SnY5S4 in I4/m, #87, (130)-oriented surface
functional: ML-r2SCAN
surface energy σ: 0.64 J m⁻²

Pd4Tl4KCs7Br12Cl12 in Cm, #8
functional: ML-r2SCAN+rVV10
enthalpy of formation: -1.39 eV/atom

ZnS0.5Te0.5/In0.0625Ga0.9375As heterojunction on a (110) Ge substrate
functional: ML-HSE06 with spin–orbit coupling
remark: this method failed a lab check
conduction band step from ZnS0.5Te0.5 to In0.0625Ga0.9375As: -0.51 eV

cobalt aluminide (110)–dimolybdenum nitride (001) interface
functional: ML-r2SCAN+rVV10
remark: this method failed a lab check
interfacial cleavage energy: 3.44 J m⁻²

LuGdO3 in Pnma, #62
functional: ML-r2SCAN
remark: without LO-TO splitting
maximum zone-center phonon frequency (no LO-TO splitting): 636 cm-1

MgMnTi(PO4)3 in Pmn21
functional: ML-r2SCAN+U and HSE06
electronic part of the relative permittivity (ε_el): 3.11

C12P4N12BrF31 in P1, #1, (10-2)-oriented surface
functional: ML-r2SCAN+rVV10
surface energy σ: 0.11 J m⁻²

Cs6BAs3 in P21/m, #11
functional: ML-r2SCAN+rVV10
remark: without LO-TO splitting
maximum zone-center phonon frequency (no LO-TO splitting): 718 cm-1